All values below are estimates from a machine-learned model of what the named method would give, not calculations or measurements. Some random noise has been added.

The ML-r2SCAN functional places the work of separation (relaxed, with the impurity staying on whichever surface gives the lower energy) for an interface holding 6.8 atoms of O per square nanometre between Ag(001) and HfGeO4(001) (scheelite structure) (remark: not checked against measurements) at 0.10 J/m2.
Using ML-r2SCAN+rVV10, we find that the relaxed work of adhesion for the In(101)/fluorite-type CoSi2(110) stack with H at 5.0 atoms per nm² between the layers (remark: this method has passed no lab check, and failed one on pairs that react) is 1.40 J/m².
Within the ML-r2SCAN+rVV10 approximation, the work of separation (relaxed, with the impurity staying on whichever surface gives the lower energy) for an interface holding 7.2e14 atoms/cm² of B between Bi(0001) and B-ended aluminium diboride-type HfB2(0001) (remark: this method has passed no lab check, and failed one on pairs that react) takes the value 0.7 J/m2.
ML-r2SCAN puts the relaxed work of adhesion for Ti(0001) deposited over N impurities at 5.3e14 cm⁻² on Ga-ended 211 MAX-type Ti2GaC(0001) (remark: not checked against measurements) at 3.34 J/m².
We report the ML-r2SCAN+rVV10 work of separation for the Rh(111)/rutile-type MgF2(101) interface with F at 9.8 atoms per nm² (remark: this method failed a lab check: a work of adhesion's change between two substrates) as about 0.5 J/m².
[ML-r2SCAN] The interfacial work of separation for an overlayer of Au(111) on Ta-ended Ta2N(0001) (ε-Fe2N structure) with Al at an areal density of 5.2 nm^-2 at the buried interface (remark: not checked against measurements) is 3.05 J/m2.
The film-substrate work of separation (including relaxation, with the impurity remaining on the surface where it is more stable) for the In(101)/LiF(110) (rock salt structure) interface after the addition of an amount of N equivalent to 3/4 ML (remark: this method failed a lab check: a work of adhesion's change between two substrates), according to ML-r2SCAN+rVV10, is 0.6 J/m².
With the ML-r2SCAN+rVV10 functional, the work of adhesion (energy per area to part the interface into relaxed surfaces, leaving the impurity where the energy is lower) for a film of In(101) on Al-ended 211 MAX-type V2AlC(0001) with 13.9 C atoms per square nanometre at the interface (remark: this method has passed no lab check, and failed one on pairs that react) works out to 1.0 J/m2.
Within ML-r2SCAN, the work of separation after relaxation for Ta-ended TaN(0001) (ε-TaN structure) coated with Ag(111), with 3.2 atoms/nm² of Mn at the boundary (remark: not checked against measurements) comes to 2.78 J/m2.
